Estimates, from a fitted model

# ML-estimated Young's modulus [GPa]; ML-estimated Debye characteristic temperature [kelvins]; ML-estimated polycrystalline bulk modulus [GPa]; ML-estimated highest phonon frequency [cm-1]; ML-estimated volume per atom [Å³]
KCoPd = 47.0 198 48.4 256 21.8
Zr0.2Ti0.8C0.87 = 417 823 226 700 11.38
Rh5V = 355 457 251 249 13.66
Rh4Mn = 309 424 222 234 13.82
Sr2Nd2SiO7 = 151 431 124 835 14.24
Co4MgLa = 85 272 97 290 15.72
Hf0.92Ti0.08C = 443 572 242 589 12.60
S0.7Se0.3C0.964 (Fm-3m) = 13.6 166 9.6 1487 22.4